| Compound | Method | Remark | Predicted Tauc-plot optical bandgap [eV] |
|---|---|---|---|
| amorphous SiNbMgOx (Si:Nb:Mg = 45:30:25) | ML-r2SCAN with HSE06's shift | a learned potential made the glass; this method failed a lab check | 4.65 |
| amorphous BaAlBSiOx (Ba:Al:B:Si = 40:23:22:15) | ML-r2SCAN with HSE06's shift | a learned potential made the glass; this method failed a lab check | 5.71 |
| amorphous SiPBOx (Si:P:B = 70:19:11) | ML-r2SCAN with HSE06's shift | a learned potential made the glass; this method failed a lab check | 7.90 |
| amorphous HfBaTaSiOx (Hf:Ba:Ta:Si = 49:21:16:14) | ML-r2SCAN with HSE06's shift | a learned potential made the glass; this method failed a lab check | 5.31 |
| amorphous Al-Hf-O-N (cation ratio Al:Hf = 58:42, N/(N+O) = 0.18) | ML-r2SCAN with HSE06's shift | a learned potential made the glass; this method failed a lab check | 4.46 |
| amorphous TaAlYOx (Ta:Al:Y = 49:30:21) | ML-r2SCAN with HSE06's shift | a learned potential made the glass; this method failed a lab check | 4.94 |
| amorphous Ti56Nb27Si17 oxide | ML-r2SCAN with HSE06's shift | a learned potential made the glass; this method failed a lab check | 4.16 |
| amorphous Ge–Sb–Te–S (21 at.% Ge, 16 at.% Sb, 20 at.% Te and 43 at.% S) | ML-r2SCAN with HSE06's shift | a learned potential made the glass; this method failed a lab check | 1.25 |